Machine-learning estimates, not calculations

compound & case & method & remark & result \\
\hline
SiC & Cd on Si moving with a neighbouring V_Si in charge state -4, 4H & surrogate HSE06 & - & migration barrier 3.59 eV \\
polar orthorhombic HfO2 & Ca substituting for Hf next to Sn on the Hf site & estimated HSE06 & - & complex binding energy with E_F at the host's own trapped hole's level 0.33 eV \\
baddeleyite (ZrO2) & Ba on Zr's site next to interstitial H & ML-HSE06 & shallow levels aren't counted & E(-1/-3) − E_VBM 4.29 eV \\